Surrogate-model predictions (not calculations).

tetragonal MgCaTi₂O₆ in P4/mmm, no. 123
functional: ML-r2SCANh
high-frequency dielectric constant: 5.22

NaClO3 in R3c
functional: ML-r2SCAN meta-GGA
clamped-ion permittivity ε_∞ computed with the r2SCAN functional: 2.34

Ti2Si5Mo2O20 in P21
functional: ML-r2SCAN+U
high-frequency dielectric constant: 3.34

monoclinic K₃Ba₂F₇ in C2, no. 5
functional: ML-r2SCAN+U and HSE06
high-frequency dielectric constant: 1.98

NaLiGeWN4 in I-4
functional: ML-r2SCAN meta-GGA
clamped-ion permittivity ε_∞ computed with the r2SCAN functional: 5.30

tetragonal Ag₂BeSnTe₄ in I-42m, no. 121
functional: ML-r2SCAN meta-GGA
clamped-ion permittivity ε_∞ computed with the r2SCAN functional: 11.5

triclinic Ca₄Ti₄O₁₁ in P1, no. 1
functional: ML-HSE06 hybrid DFT
high-frequency dielectric constant: 5.83

monoclinic Ca₄TeS₃ in P2/c, no. 13
functional: ML-r2SCAN and r2SCAN+rVV10
high-frequency dielectric constant: 5.02

tetragonal Sr₂HfGeP₄ in I-4, no. 82
functional: ML-HSE06 hybrid DFT
high-frequency dielectric constant: 8.4

orthorhombic C₇H₇IN₂O in P2₁2₁2₁, no. 19
functional: ML-r2SCAN meta-GGA
clamped-ion permittivity ε_∞ computed with the r2SCAN functional: 3.11

trigonal barium nickel niobate in P-3m1, no. 164
functional: ML-HSE06 hybrid DFT
high-frequency dielectric constant: 4.55

orthorhombic CsTlTiO₃ in Cmcm, no. 63
functional: ML-r2SCAN meta-GGA
high-frequency dielectric constant: 3.99